ML estimates for materials that may not exist (not first-principles results).

Task: estimate the ML-r2SCAN+rVV10 result for Sc$_{5}$Te$_{4}$Se in I4/mmm.
Answer: bulk modulus 70 GPa

Task: estimate the ML-HSE06 result for MgSrBa$_{2}$Te$_{2}$S$_{3}$ in P2$_{1}$/m.
Answer: predicted E$_{g}$ 0.54 eV

Q: What does an ML model of a dielectric-dependent hybrid+SOC give for the interface of β-Ga$_{1.25}$Al$_{0.75}$O$_{3}$ with β-Al$_{0.25}$In$_{0.25}$Ga$_{1.5}$O$_{3}$ (substrate: β-In$_{0.25}$Ga$_{1.75}$O$_{3}$($\bar{2}$01)) (remark: this method failed a lab check)?
A: The hole barrier from β-Al$_{0.75}$Ga$_{1.25}$O$_{3}$ into β-Al$_{0.25}$In$_{0.25}$Ga$_{1.5}$O$_{3}$ is -0.14 eV.

Task: estimate the ML-r2SCAN+rVV10 result for a-GeHfZrO$_{x}$ (Ge:Hf:Zr = 62:22:16) (remark: a learned potential made the glass).
Answer: formation energy per atom (E$_{form}$) -2.44 eV per atom

Q: What does ML-r2SCAN+U give for MnTaSbO6 in P-31c?
A: The bulk modulus is 131 GPa.

Q: What does ML-r2SCAN and r2SCAN+rVV10 give for Ca$_{2}$AsAt in R$\bar{3}$m?
A: The ε$_{s}$ is 12.1.

Task: estimate the ML-r2SCAN result for Y3Lu2Hf8Sc3N13 in C2.
Answer: bulk modulus 200 GPa

Task: estimate the ML-r2SCAN result for the Au_Ba–Ba_Au double antisite in Au$_{5}$SrBa$_{4}$ in P4/mmm (charge: 0).
Answer: swap energy ΔE$_{swap}$ for two nearby atoms 2.22 eV

Q: What does ML-r2SCAN give for Ta–Ni–Si metallic glass (80 at.% Ta, 12 at.% Ni and 8 at.% Si) (remark: a learned potential made the glass)?
A: The ρ is 15.08 g/cm³.

Q: What does ML-r2SCAN give for a MgGa$_{2}$ contact on c-BN(001)?
A: The areal energy density of the interface is 3.90 J/m2.

Task: estimate the ML-HSE06 result for Hf$_{2}$SiAu$_{2}$O$_{7}$ in Amm2.
Answer: predicted E$_{g}$ 2.05 eV

Task: estimate the ML-PBEsol result for NiSrSi in Pnma.
Answer: E$_{f}$ -0.50 eV per atom

Q: What does ML-r2SCAN give for a neutral vacancy on the Mg sublattice (V$_{Mg}$) in AgPd$_{4}$Mg$_{3}$ in R$\bar{3}$m (in the magnesium-rich limit)?
A: The energy of formation is 2.52 eV.

Task: estimate the ML-r2SCAN result for Cu2SrF8 in P4/mcc.
Answer: predicted E$_{g}$ 1.62 eV

Task: estimate the ML-r2SCAN result for the amorphous ZrO$_{2}$/crystalline Zr$_{3}$NbN$_{4}$ interface (remark: a learned potential made the glass).
Answer: work of adhesion W$_{ad}$ for rigid separation 2.55 J/m2

Task: estimate the ML-HSE06 result for C$_{13}$H$_{12}$S$_{2}$ in P2$_{1}$2$_{1}$2.
Answer: predicted E$_{g}$ 3.69 eV